ML estimates for known or invented materials (not calculations)

ML-r2SCAN+rVV10 gives Y3GeSe2 (space group No. 71) a F_vib(298 K) of -29 meV/atom. ML-r2SCAN+rVV10 gives β-zirconium chloronitride a F_vib(298 K) of 30 meV/atom. ML-r2SCAN meta-GGA predicts that Ga2YSr5P13 (space group No. 45) has a F_vib(298 K) of -7 meV/atom. ML-r2SCAN meta-GGA predicts that Sr3Mg2Zn2As4 (space group P-3m1) has a F_vib(298 K) of -31 meV/atom. ML-r2SCAN+rVV10 predicts that PbSb (space group No. 61) has a F_vib(298 K) of -84 meV/atom. ML-r2SCAN+U gives Ta2AlTlS7 (space group No. 14) a F_vib(298 K) of -9 meV/atom. ML-r2SCAN+rVV10 predicts that GaIn7Be4Te12S4 (space group No. 2) has a F_vib(298 K) of -32 meV/atom. ML-r2SCAN+rVV10 predicts that InSbSe (space group No. 156) has a F_vib(298 K) of -57 meV/atom. ML-r2SCAN meta-GGA predicts that Ca6GeO8 (space group No. 150) has a F_vib(298 K) of 35 meV/atom. ML-r2SCAN meta-GGA gives AuAg4ZrC4 (space group No. 162) a F_vib(298 K) of 8 meV/atom. ML-r2SCAN meta-GGA gives CsTl2GaF6 (space group R-3m) a F_vib(298 K) of -33 meV/atom. ML-r2SCAN+rVV10 predicts that GeAsTe3 (space group No. 162) has a F_vib(298 K) of -59 meV/atom. ML-r2SCAN meta-GGA gives Be2Ba4SiGe3O14 (space group No. 2) a F_vib(298 K) of 43 meV/atom. ML-r2SCAN+rVV10 predicts that MnGe2Bi2Se5S3 (space group No. 1) has a F_vib(298 K) of -35 meV/atom. ML-r2SCAN+rVV10 predicts that Ba6P3N (space group No. 148) has a F_vib(298 K) of -51 meV/atom. ML-r2SCAN meta-GGA predicts that AgHSO3 (space group No. 2) has a F_vib(298 K) of 69 meV/atom. ML-r2SCAN meta-GGA gives Be3SrO4 (space group No. 190) a F_vib(298 K) of 80 meV/atom. ML-r2SCAN meta-GGA predicts that In3Hf (space group No. 221) has a F_vib(298 K) of -61 meV/atom. ML-r2SCAN+rVV10 gives Be4CdTe4Se (space group No. 65) a F_vib(298 K) of -3 meV/atom. ML-r2SCAN meta-GGA gives AgNa3S2 (space group No. 1) a F_vib(298 K) of -28 meV/atom. ML-r2SCAN+U gives CoCaNaF6 (space group No. 150) a F_vib(298 K) of 14 meV/atom. ML-r2SCAN meta-GGA predicts that CrTb2Ca2NO (space group No. 156) has a F_vib(298 K) of -7 meV/atom. ML-r2SCAN meta-GGA gives GeSi4O2S4 (space group No. 119) a F_vib(298 K) of 29 meV/atom. ML-r2SCAN meta-GGA gives TaAu3 (space group Pmmn) a F_vib(298 K) of -57 meV/atom. ML-r2SCAN meta-GGA predicts that LaLuO3 (lanthanum lutetium oxide) (space group No. 185) has a F_vib(298 K) of 17 meV/atom. ML-r2SCAN+rVV10 predicts that KRb2As (space group No. 194) has a F_vib(298 K) of -83 meV/atom. ML-r2SCAN+rVV10 predicts that SnCs2ICl3 (space group No. 107) has a F_vib(298 K) of -77 meV/atom. ML-r2SCAN+rVV10 gives CeRb2Br4Cl2 (space group No. 12) a F_vib(298 K) of -74 meV/atom. ML-r2SCAN meta-GGA gives TiFeTe (space group Pnma) a F_vib(298 K) of -16 meV/atom. ML-r2SCAN meta-GGA gives Ag6SrF12 (space group No. 1) a F_vib(298 K) of -23 meV/atom. ML-r2SCAN meta-GGA gives ZnMg5N4 (space group No. 59) a F_vib(298 K) of 47 meV/atom. ML-r2SCAN meta-GGA predicts that Ta3P6TeO24 (space group No. 146) has a F_vib(298 K) of 63 meV/atom.